Estimated by a model fitted to DFT

{"formula": "BaO(100) (Fm3̄m) on As₂Te₃(001) (C2/m)", "xc": "estimated r2SCAN+rVV10", "work of separation [J/m²]": 0.6}
{"formula": "TiC(100) (Fm3̄m) on TaNi₂(110) (I4/mmm)", "xc": "estimated r2SCAN+rVV10", "work of separation [J/m²]": 3.4}
{"formula": "PdCu₃(100) (Pm3̄m) on LaOF(001) (P4/nmm)", "xc": "estimated r2SCAN+rVV10", "remark": "this method failed a lab check: work of separation", "work of separation [J/m²]": 0.8}
{"formula": "Mg(0001) on TiSi2(111) (C49 structure)", "xc": "estimated r2SCAN+rVV10", "remark": "this method has passed no lab check, and failed one on pairs that react", "work of separation [J/m²]": 1.6}